According to ML-r2SCAN, Zn6Sn2N [Fm-3m] has a bulk resistivity at room temperature of 25.8 μΩ cm.

According to ML-r2SCAN+rVV10, Fm-3m BaF2(110) on Pm-3m NiAl(111), fit 3 (remark: this method failed a lab check) has an ideal work of separation of 1.05 J/m^2.